Approximate values from a learned model (not simulated directly).

With ML-r2SCAN+rVV10 with HSE06 band edges, we obtain for H_i in ordered Mg0.5Zn0.5Se in P-4m2 (at the chemical potential limit most favorable to the defect) (remark: further charges may be stable) a formation energy (charge +1, Fermi level at VBM) of 0.44 eV.

With ML-r2SCAN with HSE06 band edges, we obtain for Er_Zn in BaTi6Zn6O19 in P2_1 (at the chemical potential limit most favorable to the defect) (remark: further charges may be stable) a formation energy (charge +1, Fermi level at VBM) of -2.33 eV.